Predictions of a model fitted to DFT for real and hypothetical materials (not first-principles results):

Cmcm NiB(010) on P-3m1 MgI2(0001)
functional: ML-r²SCAN+rVV10
remark: this method failed a lab check
interfacial work of separation: 0.3 J/m²

Ag₄SbTe₃ (I4/mmm)
functional: ML-r²SCAN+rVV10
formation energy: 0.0 eV atom⁻¹

AlMgAgTe₃ (Cc), (010) surface
functional: ML-r²SCAN+rVV10
valence band maximum below the vacuum level: 5.6 eV

Cu₂MgLi₃K₃F₁₈ (C2)
functional: ML-r2SCAN
effective hole mass: 18 m₀

HfSc12FeRh10 (P-3m1)
functional: ML-r2SCAN
bulk modulus B0: 136 GPa

Bi₂NiMg₂ (P6̄m2)
functional: ML-HSE06
predicted band gap: 0.0 eV

FeRbCs₂Br₅F (Cm)
functional: ML-r²SCAN+U
predicted band gap: 2.0 eV

InGa₂Cu₃ (P4/mmm), (110) surface
functional: ML-r2SCAN
surface energy: 0.7 J/m²

H₃C₅N₈Cl₃O₅ (P2₁/c), 300 K
functional: ML-r²SCAN+rVV10
κ_lat without phonon-isotope scattering: 1.3 W m-1 K-1

cubic SiC₂N₄(111)/monoclinic Al₂O₃(100), coincidence cell 2
functional: ML-r²SCAN+rVV10
remark: this method failed a lab check
interfacial work of separation: 0.9 J/m²

Pd₄Sn₂AgTi₂Se₁₂ (F4̄3m)
functional: ML-r2SCAN
predicted band gap: 0.0 eV

RbOCN (Ima2)
functional: ML-r2SCAN
effective hole mass: 5 m₀

WCuSr₂O₆ (P4/mmm)
functional: ML-r2SCAN
remark: without LO-TO splitting
top zone-centre optical mode: 831 cm-1

C21H17ClFN3O2 (P1)
functional: ML-r²SCAN+rVV10
effective hole mass: 12 m₀

Sn electrode on a-ZrO₂, with 4.5 interfacial O atoms per nm²
functional: ML-r2SCAN
remark: a learned potential made the glass
work of adhesion Wad for rigid separation: 2.5 J/m²

Ga4SnAs2S (I-42m)
functional: ML-r²SCAN+rVV10
effective hole mass: 0.4 m₀